Estimates for ideal, clean interfaces

Task: estimate the estimated r²SCAN+rVV10 result for Pmmn Ag3Sn(100) on P63/mmc AgAlO2(11-20) (remark: this method failed a lab check: work of separation).
Answer: work of separation 1.04 J/m²